Values estimated by a neural network for possibly hypothetical materials.

Within ML-r²SCAN, the interface between ZrB2 and AlN(000-1) is found to have an interface energy per unit area of 2.2 J/m2. the interface between ScRu and InGaAs2(001) was studied in ML-r²SCAN, where its interface energy per unit area equals -0.5 J/m2. Within ML-r²SCAN, the interface between AuPb3 and AlP(110) is found to have an interface energy per unit area of 0.9 J/m2. Fe3Sn on CdSe(10-10) was studied in ML-r²SCAN, where its interface energy per unit area equals 1.7 J/m2. Within ML-r²SCAN, the interface between Re and β-Ga2O3(100) is found to have an interface energy per unit area of 2.4 J/m2. Within ML-r²SCAN, the interface between V3Pt and β-Ga2O3(010) is found to have an interface energy per unit area of 1.0 J/m2. Within ML-r²SCAN, the interface between Sr5Ge3 and GaAs(110) is found to have an interface energy per unit area of -0.4 J/m2. Within ML-r²SCAN, Ti2Ga on Si(110), with segregated Pd is found to have an interface energy per unit area of -0.1 J/m2. Within ML-r²SCAN, the interface between NbZn3 and AlN(0001) is found to have an interface energy per unit area of 2.0 J/m2. Within ML-r²SCAN, the interface between Pt3Pb and Ge(110) is found to have an interface energy per unit area of -1.0 J/m2. Within ML-r²SCAN, the interface between PtAl2 and AlN(0001) is found to have an interface energy per unit area of 2.1 J/m2. the interface between Sr and Ga2AsP(001) was studied in ML-r²SCAN, where its interface energy per unit area equals -2.4 J/m2.